Predictions of a model fitted to DFT for known or invented materials:

compound, symmetry, functional, single-crystal elastic constant C33 [GPa]
orthorhombic CuAlW2O8, No. 71, ML-r²SCAN, 338
orthorhombic Y5Pu2Zn2Sb7, No. 55, ML-r²SCAN, 115
Ba2La7, P-31m, ML-r²SCAN, 34
rhombohedral Y4MgIn2Cu, No. 166, ML-r²SCAN, 124
monoclinic SrYZn9Cu5Rh, No. 6, ML-r²SCAN, 133
orthorhombic Mg24AgSn3Rh2, No. 65, ML-r²SCAN, 81
AcCu2Sb4, I41/a, ML-r²SCAN, 97
Y2AlSbMoO10, P-31m, ML-r2SCAN+U, 204
orthorhombic Y3Cu5, No. 62, ML-r²SCAN, 111
monoclinic Rb2KFe(CN)6, No. 14, ML-r²SCAN, 27
orthorhombic V2RhNb3, No. 65, ML-r²SCAN, 307
orthorhombic Mn3Al2Co2C, No. 44, ML-r²SCAN, 235